Approximate values: calculated results with some random noise added.

We consider gallium substituted for aluminum or indium at the interface between In<sub>0.5</sub>Al<sub>0.5</sub>As and the InP(001) substrate (1.43×10¹⁴/cm²), for which the approximate r²SCAN interfacial segregation energy relative to bulk In<sub>0.5</sub>Al<sub>0.5</sub>As is about -0.17 eV.
Q: What is the approximate r2SCAN+rVV10 with HSE06 band edges conduction-band edge of AlInAs<sub>2</sub> above that of WS<sub>2</sub> for P-4m2 AlInAs2(112) [zincblende (110)] on P63/mmc WS2(0001)? A: about -0.61 eV.
Going by approximate r2SCAN (VASP, relaxed, k points: 4, spin orbit: False), the segregation energy with respect to a bulk site for Sb for Si in plane 1 (site 1, with 3 Ti, 2 Ge and 1 Si as neighbours) at a contact of amorphous Ti0.62(Si,Ge)0.38 on Si0.5Ge0.5, sample 3 should be -1.2 eV.
The valence-band edge of β-AlIn<sub>0.5</sub>Ga<sub>0.5</sub>O<sub>3</sub> above that of β-Ga<sub>2</sub>O<sub>3</sub> for β-AlIn0.5Ga0.5O3/β-Ga2O3 on β-AlIn0.5Ga0.5O3(001) (remark: this method failed a lab check: barrier for holes), according to approximate dielectric-dependent hybrid + spin-orbit coupling, is 0.0 eV.
The approximate r2SCAN+rVV10 with HSE06 band edges prediction for the valence-band edge of In<sub>2</sub>Se<sub>3</sub>-oct above that of In<sub>2</sub>Se<sub>3</sub>-tet of a bilayer with In2Se3-tet on top of In2Se3-oct (remark: unreliable, as it has next to no gap; this method failed a lab check: barrier for holes) is about -1.37 eV.
For a lithium atom occupying a gallium lattice site paired with a zinc atom occupying a gallium lattice site in GaN (remark: the host may rearrange around Li_Ga–Zn_Ga(0)), the trap depth E<sub>c</sub> − E<sub>t</sub> (0/-1) at the approximate HSE06 level of theory is 2.37 eV.
For a system consisting of the interface of Mg<sub>0.375</sub>Hg<sub>0.625</sub>Te with CdTe (substrate: CdTe(001)), the approximate HSE06 + spin-orbit coupling valence-band edge of Hg<sub>0.625</sub>Mg<sub>0.375</sub>Te above that of CdTe is about 0.0 eV.
Question: For As on Ga's site next to Se on As's site in zinc-blende GaAs (F-43m), what is the binding energy (neutral pair from neutral constituents, isolated defects minus complex) in approximate HSE06? Answer: about 0.77 eV.
For a system consisting of Sn substituting for Ge or Si at the Si/Si<sub>0.75</sub>Ge<sub>0.25</sub>(001) interface (1.66×10¹⁴/cm²) (remark: the alloy is an ordered stand-in), the approximate HSE06 change in the band-edge discontinuities (silicon minus Si<sub>0.75</sub>Ge<sub>0.25</sub>) is about 0.01 eV.
System: AlAs0.25P0.75/In0.75Al0.25P on GaAs(001); functional: approximate HSE06 + spin-orbit coupling; valence-band edge of AlAs<sub>0.25</sub>P<sub>0.75</sub> above that of In<sub>0.75</sub>Al<sub>0.25</sub>P: about 0.0 eV.
